Task: estimate the ML-r2SCAN+rVV10 with HSE06 band edges result for half-Heusler ZrCoBi(100) on top of rhombohedral LaAlO$_{3}$(01$\bar{1}$2).
Answer: valence band discontinuity ΔE$_{v}$ (positive if higher in ZrCoBi) 2.32 eV

Q: What does ML-r2SCAN+rVV10 with HSE06 band edges give for Fm-3m CaF2(111) on P42/nmc ZrO2(001)?
A: The valence band discontinuity ΔE$_{v}$ (positive if higher in CaF$_{2}$) is -1.94 eV.

Q: What does ML-r2SCAN+rVV10 with HSE06 band edges give for P-3m1 SrMg2Sb2(0001) on Fd-3m Si(100), fit 4?
A: The valence band discontinuity ΔE$_{v}$ (positive if higher in SrMg$_{2}$Sb$_{2}$) is -0.05 eV.

Task: estimate the ML-r2SCAN+rVV10 with HSE06 band edges result for rhombohedral NdAlO$_{3}$(0001) on top of tetragonal ZnF$_{2}$(101) (remark: 4f levels left out).
Answer: valence band discontinuity ΔE$_{v}$ (positive if higher in NdAlO$_{3}$) 1.75 eV